Estimated by a model fitted to DFT

Crystal & Theory & Remark & Work of separation [J m⁻²] \\
\hline
Fm-3m Au(110) on P63/mcm Ti5Si3(10-10) & ML-predicted r2SCAN+rVV10 & - & 3.7 \\
P63/mmc Na3P(0001) with a Pm-3m Ti3AlC(100) overlayer & ML-predicted r2SCAN+rVV10 & this method failed a lab check: work of separation & 0.88 \\
P63mc MoN(10-10) with a Pm-3m NdZn(100) overlayer & ML-predicted r2SCAN+rVV10 & - & 3.19 \\
4H SiC(0001)B with a R-3 ScCl3(0001) overlayer & ML-predicted r2SCAN+rVV10 & - & 0.38 \\
Fm-3m YH2(111) with a C2/m NbTe2(20-1) overlayer & ML-predicted r2SCAN+rVV10 & - & 1.5 \\
B-terminated YB2(0001)/Cu(111) interface & ML-predicted r2SCAN+rVV10 & this method has passed no lab check, and failed one on pairs that react & 4.51 \\
Pbcn V2C(010) on R-3m PtCoO2(01-12) & ML-predicted r2SCAN+rVV10 & - & 3.66 \\
P42/mnm FeGa3(001) with an Im-3m Mo(110) overlayer & ML-predicted r2SCAN+rVV10 & this method failed a lab check: work of separation & 3.87 \\